Machine-learning estimates, not calculations

Within surrogate HSE06, a single Y atom replacing Hf next to the K_i defect in ferroelectric orthorhombic HfO2 is found to have a neutral complex dissociation energy of 5.47 eV.

Bi in place of one Si atom paired with P at a Si site in 3C-SiC was studied in ML-predicted HSE06, where its complex binding energy, Bi_Si(+1) + P_Si(+1) + 2 e⁻ → Bi_Si–P_Si(0) equals -0.2 eV.

Within ML-estimated HSE06, the nearest-neighbour configuration of Si at a site normally held by N and the Nb_Si substitutional defect in beta-Si3N4 is found to have an equilibrium binding energy at the conduction band's bottom of 0.81 eV.

A nearest-neighbor pair of interstitial Mn and N in place of one Si atom in silicon was studied in ML-predicted HSE06, where its equilibrium binding energy at the conduction band's bottom equals 2.07 eV.

Within ML-predicted HSE06, a complex of substitutional Zn on the Ga sublattice and an extra, interstitial Cu atom in monoclinic Ga2O3 is found to have a pair binding energy at total charge +2 of 0.59 eV.

An As_Zr substitution next to substitutional Sr on the Hf sublattice in Hf0.5Zr0.5O2 in hafnia's polar orthorhombic form, with Hf and Zr in alternate (001) planes was studied in ML-estimated HSE06 (remark: shallow levels aren't counted), where its +2/+1 level, VBM-referenced equals 0.5 eV.

The Ge_Al-W_Al complex in corundum (Al2O3) was studied in ML-HSE06 (remark: shallow levels aren't counted), where its depth of the -3/-4 level below the CBM equals 0.19 eV.

Substitutional Y on the Si site and a single O vacancy side by side in alpha-quartz SiO2 was studied in ML-HSE06, where its binding energy of the pair in charge state +2 equals 3.01 eV.

Within estimated HSE06, the Al_W-Ga_W complex in 2H-WS2 in P63/mmc is found to have a binding energy (Fermi level at mid-gap) of -0.51 eV.

Se on the O site next to a Mn_i interstitial in crystalline InGaZnO4, with Ga and Zn ordered in rows was studied in ML-estimated HSE06, where its binding energy (positive if they attract) (Se_O(0) + Mn_i(0) → Se_O–Mn_i(0)) equals 0.18 eV.

Interstitial Fe and the Be-on-Zr substitution side by side in monoclinic ZrO2 was studied in ML-estimated HSE06, where its energy gain upon Be_Zr(-2) + Fe_i(+3) → Be_Zr–Fe_i(+1) equals 2.98 eV.

Within ML-predicted HSE06, Li on Mg's site next to Ni on Mg's site in MgO in Fm-3m is found to have a binding energy of the pair in charge state -1 of 0.14 eV.